Formula & Method & Remark & φ$_{Bn}$ [eV] \\
\hline
monolayer BiOCl on PtTe & ML-r2SCAN+rVV10 with HSE06 band edges & this method failed a lab check & 0.15 \\
1T-TaS$_{2}$ contact to 1L-HfSe$_{2}$ & ML-r2SCAN+rVV10 with HSE06 band edges & this method failed a lab check & 0.46 \\
Pt$_{3}$Sn(111) contact to 1L-arsenene & ML-r2SCAN+rVV10 with HSE06 band edges & this method failed a lab check & 0.74 \\
monolayer GaS on Ag(110) & ML-r2SCAN+rVV10 with HSE06 band edges & this method failed a lab check & 0.39 \\
Al(110) contact to 1L-ZrS$_{3}$ & ML-r2SCAN+rVV10 with HSE06 band edges & this method failed a lab check & 0.09 \\
Cd(0001) contact to 1L-α-In$_{2}$Se$_{3}$ (tetrahedral In down) & ML-r2SCAN+rVV10 with HSE06 band edges & this method failed a lab check & 0.08 \\
monolayer MoSSe (S side down) on Cu3Au(111) & ML-r2SCAN+rVV10 with HSE06 band edges & this method failed a lab check & 0.39 \\
Ir(110) contact to 1L-arsenene & ML-r2SCAN+rVV10 with HSE06 band edges & this method failed a lab check & 0.93 \\